These calculated values have been blurred a little, so none is exact.

Modelling 1L-GaS/1L-SnSb2Te4 with approximate r²SCAN+rVV10 with HSE06 band edges, one finds that the electron barrier from the lower sheet into the upper is 1.26 eV.
For reference, the approximate r²SCAN+rVV10 with HSE06 band edges electron barrier from the lower sheet into the upper for 1L-MoxW1−xS2 (x = 0.25)/1L-SnS is -0.67 eV.
Property: electron barrier from the lower sheet into the upper; system: 1L-Bi2Te3/1L-SnS2; approximate r²SCAN+rVV10 with HSE06 band edges value: about 0.18 eV.
We consider GaS on WSi2N4, for which the approximate r²SCAN+rVV10 with HSE06 band edges electron barrier from the lower sheet into the upper is -0.32 eV.
Using approximate r²SCAN+rVV10 with HSE06 band edges, we find that the electron barrier from the lower sheet into the upper for 1L-WSe2/1L-Cu2WS4 is 0.06 eV.
Question: For 1L-SrFI/1L-GaS, what is the electron barrier from the lower sheet into the upper in approximate r²SCAN+rVV10 with HSE06 band edges? Answer: about 1.80 eV.
At the approximate r²SCAN+rVV10 with HSE06 band edges level, the electron barrier from the lower sheet into the upper for 1L-PdSe2/1L-PtSe2 is about 0.4 eV.
